Estimates, from a fitted model

Columns: ML-estimated thermal conductivity [W/(m K)]; ML-estimated formation energy [eV/atom]
TiHgSe3, 0.64 -0.80
TiPt6.8Pd1.2, 32.3 -0.41
YSbS, 14.4 -1.6
SnAg2SrSe4, 0.494 -0.78
DyPd0.92Ni0.08Si, 11.1 -1.0
Se2ISb, 0.85 -0.19
Ag2GeO3, 1.15 -1.0
Pb0.7Sn0.3S, 0.69 -0.50
Sc4Tl9Sb3Se15, 0.55 -0.9
TlAg4Sb2, 12.8 0.00
La2CaO4, 2.35 -3.6
Zr1.12Ir0.9016Rh0.0784Sb0.9, 6.4 -1.0
InCl3, 1.69 -1.4
NaCdSb, 1.12 -0.38
Li2.96Na0.04N, 5.7 -0.42
Zn0.97Hg0.03Te, 5.6 -0.58
Na0.9K0.1I (No. 225), 1.12 -1.5
Fe0.1564Co0.0136ZrSe2, 1.97 -1.4
ZnSnP1.6As0.4, 3.64 -0.29
PtTeBrCl0.94F0.06, 1.05 -0.46
Mg0.4Zn1.6B2O5 (P-1), 6.0 -2.5
Mg0.02Ni0.98O, 22.8 -1.3
BiCoNb, 9.6 -0.05
AgGdEu4SO7, 2.31 -3.0
CuSrGe, 20.5 -0.44
Er0.96Tb0.04Si1.67, 13.3 -0.68
Fe2Ca5BaK6Se12, 1.20 -1.6
FeSb, 5.6 -0.08
LiY0.4Yb0.6F4 (No. 88), 2.94 -4.0
RuO4, 3.62 -0.64
Zr3Rh3Sb4, 4.57 -0.9
TaLuBa2O6, 3.80 -3.5